amorphous Zn40Al36Ga24 oxide
functional: ML-r²SCAN+rVV10
remark: a learned potential made the glass
density: 4.46 g/cm³

Li0.38Se0.62 glass
functional: ML-r²SCAN+rVV10
remark: a learned potential made the glass
density: 4.10 g/cm³